Within ML-r²SCAN+rVV10 on a learned potential's paths, Zn migration by the interstitial mechanism in LiZnBr3 [P21/m] (charge: 1, path: the easiest) is found to have an E_mig of 0.46 eV.